Predictions of a model fitted to DFT for known or invented materials (not first-principles results)

compound	symmetry	case	functional	remark	acceptor level (0/1-) above Ev [eV]
tetragonal Ce7Ni2O16	I4/mmm	Ni-on-Ce antisite (NiCe)	ML-r²SCAN with HSE06 band edges	further charges may be stable	0.80
monoclinic Ba3In2P4	C2/c	Ge-on-P substitution (GeP)	ML-r²SCAN+rVV10 with HSE06 band edges	further charges may be stable	0.56
Y4As2S3	P2/m	S on As's site	ML-DD-RSH-CAM	further charges may be stable	1.45
monoclinic Bi2Si2O7	C2/m	Sr-on-Bi substitution (SrBi)	ML-HSE	further charges may be stable	0.33
rhombohedral rubidium hexafluoroarsenate	R-3	interstitial H atom (H_i)	ML-r²SCAN with HSE06 band edges	further charges may be stable	5.81
trigonal Ba3Al3Ge2SbO14	P321	W-on-Sb substitution (WSb)	ML-r²SCAN with HSE06 band edges	further charges may be stable	4.99
BiAl3Te6	R-3m	Al vacancy	ML-r²SCAN+rVV10 with HSE06 band edges	further charges may be stable	0.35
tetragonal AgAl3P2O2	P-4m2	Ag monovacancy (VAg)	ML-HSE	further charges may be stable	0.28
monoclinic scandium tantalate	C2/c	W-on-Ta substitution (WTa)	ML-r²SCAN with HSE06 band edges	further charges may be stable	4.41
hexagonal silicon carbide	P63mc	Al-on-Si substitution (AlSi)	ML-r²SCAN with HSE06 band edges	further charges may be stable	0.34
orthorhombic PtPSb	Pbca	As-on-Sb substitution (AsSb)	ML-HSE	further charges may be stable	0.85
monoclinic La3ONS2	C2/m	C-on-N substitution (CN)	ML-HSE	further charges may be stable	1.73
SrS2Bi2	P-3m1	interstitial Bi	ML-r²SCAN+rVV10 with HSE06 band edges	further charges may be stable	0.57
InAlSe3S2	Cc	Co on In's site	ML-r²SCAN+rVV10 with HSE06 band edges	further charges may be stable	0.87
Ba7Zr(BO3)6	R-3	N on O's site	ML-DD-RSH-CAM	further charges may be stable	3.63
Rb2PtCl6	Fm-3m	S on Cl's site	ML-r²SCAN+rVV10 with HSE06 band edges	further charges may be stable	3.00